Properties predicted by machine learning for known or invented materials

## (001) SrCo2Ge2 surface (I4/mmm)
an ML model of the study of adsorption in HSE06+D4 (starting from r2SCAN's structures) results
E_ads of OH (HSE06+D4): -1.15 eV

## Na10CaSn12 (I-43m)
ML-r2SCAN+rVV10 results
average lattice thermal conductivity κ_L at 300 K without isotope scattering (Boltzmann transport equation, r2SCAN): 0.56 W/(m K)